Read every value below as a machine-learned estimate of what the stated method would give, not as a calculation or measurement. Some random noise has been added.

The ML-predicted HSE06 data give the pair binding energy for Cr at a site normally held by In next to S substituting for As in InGaAs2 (remark: all defects neutral) as 0.2 eV.
Modelling an interface between Nb and Ge(001) containing Be at a site normally held by Ge (remark: an idealized interface) with ML-predicted r2SCAN, one finds that the segregation energy (final minus initial energy as the dopant leaves the semiconductor interior for the best interface site) is about -0.5 eV.
Here the dopant segregation energy for an extra N atom between lattice sites at the amorphous Al2O3/Si3Ge(001) interface (remark: an idealized interface; a learned potential made the glass) is given by ML-predicted r2SCAN as -3.0 eV.
The short answer is that the ML-predicted HSE06 pair dissociation energy (energy needed to split the neutral pair into isolated neutral defects) for one P atom in place of a host O atom next to the Be_In substitutional defect in bixbyite In2O3 is 1.87 eV.
For the CuAu(101)/V2C(110) (ζ-Fe2N structure) junction incorporating P at 2/3 monolayer coverage (remark: not checked against measurements), the relaxed work of separation expected from ML-predicted r2SCAN is 0.7 J/m².
Question: For the Pd(001)-on-HfO2(-111) (baddeleyite structure) interface carrying 1.2e15 atoms/cm² of S (remark: not checked against measurements), what is the relaxed work of separation in ML-predicted r2SCAN? Answer: 0.14 J/m2.
The ML-predicted r2SCAN+rVV10 functional places the work of separation (relaxed separated slabs minus the joined interface, per unit area, with the impurity on its preferred side) for an overlayer of AgMg(110) on In2O3(110) (bixbyite structure) with 0.94 ML of O at the buried interface (remark: this method failed a lab check: a work of adhesion's change between two substrates) at 0.71 J/m2.
